Machine-learning estimates, not calculations

Compound & Method & Remark & Result \\
\hline
cubic TiN(100)/anti-ThCr2Si2-type Gd2BiO2(101) & ML-r2SCAN+rVV10 & - & interface separation energy 1.23 J/m2 \\
Fd-3m LuIr2(110) on Pnma GdGaO3(100) & ML-r2SCAN+rVV10 & this method failed a lab check: work of separation & interface separation energy 2.66 J/m2 \\
tetragonal Nb3Si2(100)/wurtz-stannite AgCd2GaS4(100) & ML-r2SCAN+rVV10 & this method failed a lab check: work of separation & interface separation energy 2.75 J/m2 \\
hexagonal NiAs(10-11)/monoclinic Nb6C5(021) & ML-r2SCAN+rVV10 & - & interface separation energy 3.02 J/m2 \\
cubic ScPt(110)/tetragonal SrWO4(001) & ML-r2SCAN+rVV10 & this method failed a lab check: work of separation & interface separation energy 1.22 J/m2 \\
HfO2(010) (Pbca)/orthorhombic GeAsSe(001) & ML-r2SCAN+rVV10 & - & interface separation energy 0.49 J/m2 \\
fcc Au(111)/tetragonal Ca2ZnN2(001) & ML-r2SCAN+rVV10 & this method failed a lab check: work of separation & interface separation energy 1.06 J/m2 \\
rhombohedral LiPb(01-12)/hexagonal ScB2(10-11) & ML-r2SCAN+rVV10 & - & interface separation energy 1.67 J/m2 \\
hexagonal WC(11-20)/SiO2(001) (I-42d) & ML-r2SCAN+rVV10 & this method failed a lab check: work of separation & interface separation energy 2.4 J/m2 \\
cubic CdTe(111)B/cubic K2Se(111) & ML-r2SCAN+rVV10 & - & interface separation energy 0.56 J/m2 \\
WC-type ZrTe(11-20)/cubic V3Ge(111) & ML-r2SCAN+rVV10 & - & interface separation energy 2.69 J/m2 \\
trigonal Ag2F(01-11)/orthorhombic PdF4(110) & ML-r2SCAN+rVV10 & this method failed a lab check: work of separation & interface separation energy 1.39 J/m2 \\
MoSi2-type TaNi2(001)/cubic ScAl3(110) & ML-r2SCAN+rVV10 & - & interface separation energy 3.9 J/m2 \\
cubic AlAs(100)/cubic SrO(100) & ML-r2SCAN+rVV10 & - & interface separation energy 1.22 J/m2 \\
I4/mmm TiAl3(001) on I41/a SrMoO4(001) & ML-r2SCAN+rVV10 & this method failed a lab check: work of separation & interface separation energy 1.52 J/m2 \\
Pm-3m MgAu(110) on I4/mcm W5Si3(100) & ML-r2SCAN+rVV10 & - & interface separation energy 2.02 J/m2 \\
orthorhombic Cu3Ge(100)/hexagonal Ni3N(0001) & ML-r2SCAN+rVV10 & - & interface separation energy 4.02 J/m2 \\
P41212 Ti5Si4(001) on Fm-3m MgO(100) & ML-r2SCAN+rVV10 & this method failed a lab check: work of separation & interface separation energy 1.18 J/m2 \\
hexagonal KSnAs(10-10)/tetragonal PrOCl(001) & ML-r2SCAN+rVV10 & - & interface separation energy 0.34 J/m2 \\
P63/mmc Zr(0001) on I4/mcm TiSb2(110) & ML-r2SCAN+rVV10 & - & interface separation energy 3.46 J/m2 \\
Cmcm YGe3(010) on Fddd Ag2SO4(011) & ML-r2SCAN+rVV10 & this method failed a lab check: work of separation & interface separation energy 2.13 J/m2 \\
Cu(001)/molybdenum disilicide-type WSi2(101) interface & ML-r2SCAN+rVV10 & this method has passed no lab check, and failed one on pairs that react & work of interfacial separation per unit area 3.23 J/m2 \\
cubic TiC(100)/rock-salt HoS(100) & ML-r2SCAN+rVV10 & - & interface separation energy 1.4 J/m2 \\
rhombohedral Ti5Al2C3(0001)/anti-ThCr2Si2-type La2BiO2(101) & ML-r2SCAN+rVV10 & - & interface separation energy 2.44 J/m2 \\
NaTl-type LiGa(111)/ZrSi2-type HfGe2(010) & ML-r2SCAN+rVV10 & - & interface separation energy 1.43 J/m2 \\
P63/mcm Y5Ge3(0001) on P6222 NbSi2(0001) & ML-r2SCAN+rVV10 & - & interface separation energy 2.68 J/m2 \\
cubic V3Ge(111)/tetragonal Co2B(101) & ML-r2SCAN+rVV10 & - & interface separation energy 4.72 J/m2 \\
cubic ScAl3(110)/orthorhombic Cu3Ge(100) & ML-r2SCAN+rVV10 & - & interface separation energy 2.48 J/m2 \\
trigonal SnS2(0001)/hexagonal InN(11-20) & ML-r2SCAN+rVV10 & - & interface separation energy 0.38 J/m2 \\
bcc Li(100)/hexagonal LiPd(0001) & ML-r2SCAN+rVV10 & - & interface separation energy 2.36 J/m2 \\
Fd-3m LiGa(111) on Pnma TlAgTe(001) & ML-r2SCAN+rVV10 & this method failed a lab check: work of separation & interface separation energy 0.89 J/m2 \\
P6/mmm HfB2(0001) on P21/c MoO2(10-1) & ML-r2SCAN+rVV10 & - & interface separation energy 4 J/m2 \\